Machine-learning estimates for real and hypothetical materials (not first-principles results)

Formula, Space group, Case, Method, Remark, Transition level below conduction band (0/-1) [eV]
InAl3As4, P-43m, vanadium incorporated on the In sublattice, ML-HSE06, further charges may be stable, 0.5
SrNbSbO6, P-31c, Sb vacancy defect (Vac_Sb), ML-HSE06, further charges may be stable, 2.1
LaGa3O6, P2_1/c, Sb incorporated on the La sublattice (Sb_La), ML-HSE06, further charges may be stable, 0.8
BaCuLaTe2Se, Cmcm, Ba vacancy defect (Vac_Ba), ML-HSE06, further charges may be stable, 1.4
CdGaON, Pca21, Li on Cd's site, ML-HSE06, further charges may be stable, 0.9
ZnGa2Te4, I-4, Ni incorporated on the Zn sublattice (Ni_Zn), ML-HSE06, further charges may be stable, 0.8
Hf3ZrO8, I-42m, Bi on Hf's site, ML-r2SCAN with HSE06 band edges, further charges may be stable, 3.8
Sr3InRhO6, R-3c, B incorporated on the O sublattice (B_O), ML-r2SCAN with HSE06 band edges, further charges may be stable, 1.2